# Estimates from a network trained on simulations

formula	symmetry	functional	E_surf [J/m2]
PrRh2Zn2 (105)	#139	ML-DFT (r2SCAN)	1.4
HfZrSiS2 (311)	#70	ML-r2SCAN+rVV10	1.0